According to ML-r2SCAN, V8Fe6Si4Bi5 (Cmmm) has a magnetisation of 0.13 T. According to ML-r2SCAN+rVV10, ordered Hg0.8Cd0.2Se (P3m1) has an interband ε2 (2 eV) of 5.0. At the ML-r2SCAN+rVV10 level, InBi3Te2O4 (P6_3) (300 K) shows a median speed (heat carriers) of 1.5 km/s. According to ML-r2SCAN+rVV10, AgAlGeTe4 (I-4) has a minimum lattice thermal conductivity of 0.38 W/(m K). According to ML-r2SCAN, Pt2Pd4CuAl intermetallic (P-6m2) has a rms Fermi velocity of 4.0 ×10⁵ m/s. According to ML-r2SCAN, K3Ba2VSO15 (P2_1) has a largest clamped film e31f of 0.33 C/m². According to ML-r2SCAN, Li3Sc6Nb3Te10 (lithium scandium niobium telluride) (Immm) has a states at Fermi level of 0.34 per eV per atom. At the ML-r2SCAN+rVV10 shifted to the HSE06 gap level, Fr2PtO2 (francium platinum oxide) (I4/mmm) shows a refractive index at long wavelengths of 2.0.